Surrogate-model predictions

ML-r2SCAN predicts that the Ge interstitial in the 0 charge state in ZrO2 (tetragonal) has a diffusion barrier of 1.51 eV. estimated HSE06 predicts that S substituting for N and a single I atom replacing N side by side in w-AlN (remark: shallow levels aren't counted) has a +1/0 level, VBM-referenced of 5.17 eV. surrogate HSE06 predicts that Nb on the Si sublattice in the first coordination shell of one Li atom in an interstitial position in low quartz (SiO2) has a binding energy with pair and constituents neutral of 3.11 eV. estimated HSE06 predicts that a Sn atom occupying a Si site beside a Cl atom occupying a C site in 4H-SiC has a fixed-charge binding energy (q = -1) of 0.38 eV. ML-estimated HSE06 predicts that P replacing an O atom beside Mg replacing a Hf atom in baddeleyite-type HfO2 (remark: shallow levels aren't counted) has a thermodynamic +5/+3 level above the valence band of 1.27 eV. ML-estimated HSE06 predicts that the nearest-neighbour configuration of Si occupying one Al site and one Be atom in place of a host Al atom in theta-Al2O3 has an energy gain upon Be_Al(-1) + Si_Al(-1) → Be_Al–Si_Al(-2) of -0.14 eV.